Estimated by a model fitted to DFT

P63mc AlN(10-10) on R-3m KNdTe2(10-14); estimated r2SCAN+rVV10; work of separation: 1.17 J/m²
cubic SrHg(100)/cubic iridium triphosphide (100) interface; estimated r2SCAN+rVV10 (remark: this method failed a lab check: work of separation); work of separation: 2.32 J/m²
monoclinic lanthanum niobate (22-1)/trigonal tin diselenide (0001) interface; estimated r2SCAN+rVV10; work of separation: 0.45 J/m²
WC-type zirconium monotelluride (10-11)/rhombohedral cadmium cyanamide (01-12) interface; estimated r2SCAN+rVV10 (remark: this method failed a lab check: work of separation); work of separation: 1.65 J/m²
rhodium(111)/Nb-ended niobium diboride (0001) stack; estimated r2SCAN+rVV10 (remark: this method has passed no lab check, and failed one on pairs that react); work of separation: 6.22 J/m²
cubic Cu3VS4(100)/cubic sodium chloride (100) interface; estimated r2SCAN+rVV10; work of separation: 0.56 J/m²
trigonal lanthanum oxysulfide (0001)/tetragonal cesium azide (110) interface; estimated r2SCAN+rVV10; work of separation: 0.18 J/m²
hexagonal lanthanum(0001)/cubic Ba3SnO(100) interface; estimated r2SCAN+rVV10; work of separation: 1.37 J/m²